Neural-network predictions (not calculations):

Crystal, Space group, Case, Theory, Remark, "Formation energy (charge +1, Fermi level at VBM) [eV]"
TlBaSrYCu₂O₇, "Pm, no. 6", "tin on the thallium site (Sn_Tl), in the growth limit that most favours this defect", ML-r2SCAN with HSE06 band edges, further charges may be stable, -0.82
CsIn₅S₈, "C2/m, no. 12", "cesium-site vacancy (V_Cs), in the growth limit that most favours this defect", ML-r2SCAN+rVV10 with HSE06 band edges, further charges may be stable, 0.76
ZnP2, P21/c, "Se on P's site, in the growth that favours it most", ML-r2SCAN with HSE06 band edges, further charges may be stable, 0.89
LiCuCdSiSe₄, "I4̄, no. 82", "selenium-site vacancy (V_Se), in the growth limit that most favours this defect", ML-r2SCAN+rVV10 with HSE06 band edges, further charges may be stable, 1.77
Sr3V2O8, R-3m, "W on V's site, in the growth that favours it most", ML-r2SCAN with HSE06 band edges, further charges may be stable, -3.36
ordered CuIn₀.₅Al₀.₅S₂, "I4̄, no. 82", "magnesium on the copper site (Mg_Cu), in the growth limit that most favours this defect", ML-r2SCAN with HSE06 band edges, further charges may be stable, -0.63
In3AlP4, I-42m, "interstitial In, in the growth that favours it most", ML-r2SCAN with HSE06 band edges, further charges may be stable, 2.18
ordered ZnSe₀.₅S₀.₅, "P3m1, no. 156", "chlorine on the sulfur site (Cl_S), in the growth limit that most favours this defect", ML-r2SCAN with HSE06 band edges, further charges may be stable, -1.12
Ca₂MgO₃, "P3̄m1, no. 164", "fluorine on the oxygen site (F_O), in the growth limit that most favours this defect", ML-r2SCAN with HSE06 band edges, further charges may be stable, -3.66
BaGeSiS₄, "P2₁/m, no. 11", "nitrogen on the sulfur site (N_S), in the growth limit that most favours this defect", ML-r2SCAN+rVV10 with HSE06 band edges, further charges may be stable, 1.85
Ca6Bi2AsP, P21/c, "O on P's site, in the growth that favours it most", ML-r2SCAN+rVV10 with HSE06 band edges, further charges may be stable, 0.65
CaH₂P₂O₇, "C2/c, no. 15", "fluorine on the oxygen site (F_O), in the growth limit that most favours this defect", ML-r2SCAN with HSE06 band edges, further charges may be stable, -2.55
Zn2TeSe, P3m1, "Br on Te's site, in the growth that favours it most", ML-r2SCAN+rVV10 with HSE06 band edges, further charges may be stable, -0.52
Ge₂SiO₆, "C2/c, no. 15", "indium on the germanium site (In_Ge), in the growth limit that most favours this defect", ML-r2SCAN with HSE06 band edges, further charges may be stable, 1.75
Ga₅As₃S₃, "Pmm2, no. 25", "tin on the gallium site (Sn_Ga), in the growth limit that most favours this defect", ML-r2SCAN with HSE06 band edges, further charges may be stable, -0.17
MgSc₂Se₄, "Fd3̄m, no. 227", "nickel on the magnesium site (Ni_Mg), in the growth limit that most favours this defect", ML-r2SCAN with HSE06 band edges, further charges may be stable, 0.29
SrAl₄O₇, "C2/c, no. 15", "silicon on the aluminum site (Si_Al), in the growth limit that most favours this defect", ML-r2SCAN with HSE06 band edges, further charges may be stable, -3.28
ErHS, "P6̄m2, no. 187", "nitrogen on the sulfur site (N_S), in the growth limit that most favours this defect", ML-r2SCAN with HSE06 band edges, further charges may be stable, 2.70
Mg₂SiO₄, "Fd3̄m, no. 227", "hydrogen in an interstitial position (Hᵢ), in the growth limit that most favours this defect", ML-r2SCAN with HSE06 band edges, further charges may be stable, -1.47
Y₂(CN₂)₃, "R3̄c, no. 167", "hydrogen in an interstitial position (Hᵢ), in the growth limit that most favours this defect", ML-r2SCAN with HSE06 band edges, further charges may be stable, -1.02
GeIrS, P21/c, "Ir on Ge's site, in the growth that favours it most", ML-r2SCAN with HSE06 band edges, further charges may be stable, 2.14
ZnBe₂Se₃, "Cc, no. 9", "palladium on the zinc site (Pd_Zn), in the growth limit that most favours this defect", ML-r2SCAN with HSE06 band edges, further charges may be stable, 1.09
Al₂HfSe₅, "Pnma, no. 62", "antisite hafnium on the aluminum sublattice (Hf_Al), in the growth limit that most favours this defect", ML-r2SCAN+rVV10 with HSE06 band edges, further charges may be stable, 0.04
AlVO₄, "P1̄, no. 2", "hydrogen in an interstitial position (Hᵢ), in the growth limit that most favours this defect", ML-r2SCAN with HSE06 band edges, further charges may be stable, -2.07